Rough figures, taken from calculations and perturbed at random

When O on C's site next to Ti on Si's site in 4H-SiC (P63mc) is calculated with approximate HSE06, the complex binding energy for O_{C}⁺² + Ti_{Si}⁰ → (O_{C}–Ti_{Si})⁺² (isolated defects minus complex) is 1.05 eV.
We ran approximate HSE06 on F on O's site next to F on O's site in monoclinic ZrO2 (P21/c) and found that its complex binding energy for Fermi level at the host's own trapped hole's level (isolated defects minus complex) is 0.01 eV.
When the zinc-vacancy pair (Zn_{Ga}–V_{Ga}) in InGaZnO₄ (P2/m, monoclinic) (an ordered alloy) is calculated with approximate HSE06 (remark: the host may rearrange around Zn_Ga–v_Ga(0); the host may rearrange around v_Ga(0); v_Ga can rearrange into a lower defect), the complex binding energy for neutral defects (isolated defects minus complex) is 1.13 eV.
We ran approximate HSE06 on the nitrogen-nitrogen pair (N_{O}–N_{O}) in zircon (ZrSiO₄) and found that its complex binding energy for N_{O}⁰ + N_{O}⁰ → (N_{O}–N_{O})⁰ (isolated defects minus complex) is 1.18 eV.
We ran approximate HSE06 on N on O's site next to Y on Zr's site in HfZrO4 (Pc) (an ordered alloy) (remark: the host may rearrange around N_O–Y_Zr(+4); N_O–Y_Zr(+4) may not be converged; the host may rearrange around N_O(+5); N_O(+5) may not be converged) and found that its complex binding energy for N_{O}⁺⁵ + Y_{Zr}⁻¹ → (N_{O}–Y_{Zr})⁺⁴ (isolated defects minus complex) is 0.8 eV.
When the carbon-vacancy pair (C_{Si}–V_{Si}) in β-Si₃N₄ is calculated with approximate HSE06 (remark: the host may rearrange around C_Si–v_Si(-1); C_Si–v_Si can rearrange into a lower defect; v_Si can rearrange into a lower defect), the complex binding energy for C_{Si}⁰ + V_{Si}⁻¹ → (C_{Si}–V_{Si})⁻¹ (isolated defects minus complex) is 2.08 eV.
We ran approximate HSE06 on the carbon-vacancy pair (C_{N}–V_{N}) in sinoite (Si₂N₂O) (remark: C_N–v_N(+1) can rearrange into a lower defect; C_N–v_N can rearrange into a lower defect; v_N can rearrange into a lower defect) and found that its complex binding energy for C_{N}⁰ + V_{N}⁺¹ → (C_{N}–V_{N})⁺¹ (isolated defects minus complex) is 0.01 eV.
When the arsenic-boron pair (As_{Si}–B_{Ge}) in zinc blende Si₀.₅Ge₀.₅ (F4̄3m, cubic) (an ordered alloy) is calculated with approximate HSE06, the complex binding energy for neutral defects (isolated defects minus complex) is 0.84 eV.
When Ge on In's site next to Si on In's site in bixbyite In2O3 (Ia-3) is calculated with approximate HSE06, the complex binding energy for neutral defects (isolated defects minus complex) is 0.13 eV.
When the zinc-zirconium pair (Zn_{Al}–Zr_{Al}) in alpha-Al₂O₃ (R3̄c, rhombohedral) is calculated with approximate HSE06, the complex binding energy for Fermi energy at the valence band edge (isolated defects minus complex) is -0.41 eV.
When the silicon-oxygen pair (Si_{Hf}–Oᵢ) in m-HfO₂ is calculated with approximate HSE06, the complex binding energy for Si_{Hf}⁰ + Oᵢ⁰ → (Si_{Hf}–Oᵢ)⁰ (isolated defects minus complex) is 0.81 eV.
We ran approximate HSE06 on the hafnium-hydrogen pair (Hf_{Si}–Hᵢ) in low quartz (SiO₂) and found that its complex binding energy for Fermi energy at the conduction band edge (isolated defects minus complex) is 0.89 eV.
We ran approximate HSE06 on B on Ga's site next to F on N's site in wurtzite GaN (P63mc) and found that its complex binding energy for B_{Ga}⁰ + F_{N}⁰ → (B_{Ga}–F_{N})⁰ (isolated defects minus complex) is 1.3 eV.
When the tellurium-vacancy pair (Te_{As}–V_{Al}) in B3 AlAs is calculated with approximate HSE06 (remark: v_Al can rearrange into a lower defect), the complex binding energy for Te_{As}⁺¹ + V_{Al}⁻³ → (Te_{As}–V_{Al})⁻² (isolated defects minus complex) is 2.07 eV.
When Ga on Si's site next to interstitial Cr in diamond cubic Si (Fd-3m) is calculated with approximate HSE06, the complex binding energy for Ga_{Si}⁻¹ + Crᵢ⁺¹ + h⁺ → (Ga_{Si}–Crᵢ)⁺¹ (isolated defects minus complex) is 1.1 eV.
When Zn on Ga's site next to interstitial Li in β-Ga2O3 (C2/m) is calculated with approximate HSE06, the complex binding energy for Fermi energy at the conduction band edge (isolated defects minus complex) is 0.49 eV.
When F on O's site next to In on Zn's site in wurtzite ZnO (P63mc) is calculated with approximate HSE06, the complex binding energy for F_{O}⁺¹ + In_{Zn}⁺¹ + 2 e⁻ → (F_{O}–In_{Zn})⁰ (isolated defects minus complex) is -0.33 eV.
We ran approximate HSE06 on the aluminum-nitrogen pair (Al_{Mg}–N_{O}) in periclase (MgO) and found that its complex binding energy for Al_{Mg}⁺¹ + N_{O}⁰ → (Al_{Mg}–N_{O})⁺¹ (isolated defects minus complex) is 0.49 eV.
When the hafnium-zirconium pair (Hf_{Y}–Zr_{Y}) in cubic Y₂O₃ is calculated with approximate HSE06, the complex binding energy for Hf_{Y}⁰ + Zr_{Y}⁰ → (Hf_{Y}–Zr_{Y})⁰ (isolated defects minus complex) is -0.03 eV.
When Zn on Ga's site next to a vacancy of P in zinc-blende GaP (F-43m) is calculated with approximate HSE06 (remark: v_P can rearrange into a lower defect), the complex binding energy for Fermi energy at the valence band edge (isolated defects minus complex) is 1.59 eV.
When the aluminum-oxygen pair (Al_{Ge}–Oᵢ) in Ge-I is calculated with approximate HSE06, the complex binding energy for Fermi energy at mid-gap (isolated defects minus complex) is 0.73 eV.
We ran approximate HSE06 on the aluminum-aluminum pair (Al_{Ge}–Al_{Ge}) in rutile GeO₂ (P4₂/mnm, tetragonal) and found that its complex binding energy for Al_{Ge}⁻¹ + Al_{Ge}⁻¹ → (Al_{Ge}–Al_{Ge})⁻² (isolated defects minus complex) is -0.51 eV.